Estimates from a network trained on simulations (not calculations)

ML-r2SCAN with hybrid band edges predicts that Yb0.5Zn0.5O0.91N0.23 deposited on GaN (remark: a learned potential made the glass; this method failed a lab check) has an electron barrier of 0.3 eV.
ML-r2SCAN with hybrid band edges predicts that Ti0.6Nd0.4O1.8 deposited on GaN (remark: a learned potential made the glass; this method failed a lab check; 4f levels left out) has an electron barrier of 1.1 eV.
ML-r2SCAN with hybrid band edges predicts that BeO1.71La0.19 deposited on GaAs (remark: a learned potential made the glass; this method failed a lab check) has an electron barrier of 2.8 eV.
ML-r2SCAN with hybrid band edges gives P2O5 deposited on MoTe2 monolayer (remark: a learned potential made the glass; this method failed a lab check) an electron barrier of 2.0 eV.
ML-r2SCAN with hybrid band edges gives amorphous Be0.5Hf0.5O0.91N0.39 on monolayer WS2 (remark: a learned potential made the glass; this method failed a lab check) an electron barrier of 2.0 eV.
ML-r2SCAN with hybrid band edges predicts that B0.9Hf0.1O1.33N0.15 deposited on Ge (remark: a learned potential made the glass; this method failed a lab check) has an electron barrier of 4.3 eV.
ML-r2SCAN with hybrid band edges gives Si0.7Mg0.3O1.7 deposited on 4H-SiC (remark: a learned potential made the glass; this method failed a lab check) an electron barrier of 2.3 eV.
ML-r2SCAN with hybrid band edges predicts that amorphous Sn0.7Zr0.3O1.71N0.19 on InP (remark: a learned potential made the glass; this method failed a lab check) has an electron barrier of 0.3 eV.
ML-r2SCAN with hybrid band edges predicts that amorphous Sb0.9Hf0.1O2.45 on 4H-SiC (remark: a learned potential made the glass; this method failed a lab check) has an electron barrier of -1.1 eV.
ML-r2SCAN with hybrid band edges predicts that amorphous Ta0.7Ho0.3O2.2 on 4H-SiC (remark: a learned potential made the glass; this method failed a lab check; 4f levels left out) has an electron barrier of 0.3 eV.
ML-r2SCAN with hybrid band edges predicts that B0.6Ga0.4O1.5 deposited on Ga2AsSb (remark: a learned potential made the glass; this method failed a lab check) has an electron barrier of 2.2 eV.
ML-r2SCAN with hybrid band edges gives Ba0.6Ta0.4O1.6 deposited on GaAs (remark: a learned potential made the glass; this method failed a lab check) an electron barrier of 1.9 eV.
ML-r2SCAN with hybrid band edges predicts that amorphous AlGaO3 on GaN (remark: a learned potential made the glass; this method failed a lab check) has an electron barrier of 1.3 eV.
ML-r2SCAN with hybrid band edges predicts that Sc0.6Sr0.4O0.79N0.34 deposited on GaN (remark: a learned potential made the glass; this method failed a lab check) has an electron barrier of 1.1 eV.
ML-r2SCAN with hybrid band edges gives Ge0.7Ca0.3O1.7 deposited on GaN (remark: a learned potential made the glass; this method failed a lab check) an electron barrier of 1.2 eV.
ML-r2SCAN with hybrid band edges predicts that amorphous Si2Er2O7 on 4H-SiC (remark: a learned potential made the glass; this method failed a lab check; 4f levels left out) has an electron barrier of 1.6 eV.